# Surrogate-model predictions for real and hypothetical materials (not calculations)

ML-r2SCAN with HSE06's shift run on glassy AgGeTe (atomic ratio Ag:Ge:Te = 27:48:25) (remark: a learned potential made the glass; this method failed a lab check) finished: predicted E_Tauc = 0.27 eV